Surrogate-model predictions for known or invented materials:

| Compound | Space group | Functional | Elastic constant C$_{11}$ [GPa] |
|---|---|---|---|
| monoclinic CoNiP$_2$Ir$_2$ | Pm | ML-r2SCAN meta-GGA | 364 |
| trigonal Al$_7$Ag$_2$ intermetallic | P-31m | ML-r2SCAN meta-GGA | 136 |
| tetragonal Pd$_2$TaB (palladium tantalum boride) | I-4 | ML-r2SCAN meta-GGA | 293 |
| NiAu4 | I4/m | ML-r2SCAN meta-GGA | 198 |